Surrogate-model predictions

Compound  Symmetry  Case  Theory  Migration barrier [eV]
CdTe  F-43m  Br migration by the interstitial mechanism, zinc-blende, charge +1  ML-predicted DFT (r2SCAN)  0.59
bixbyite yttrium sesquioxide  -  nitrogen diffusing interstitially, 1- charge state  ML-predicted hybrid DFT (HSE06)  1.72
diamond-cubic carbon  -  palladium diffusing interstitially, 2+ charge state  estimated hybrid DFT (HSE06)  2.17
zircon-type hafnium(IV) silicate  -  copper diffusing interstitially, neutral charge state  ML-predicted DFT (r2SCAN)  0.2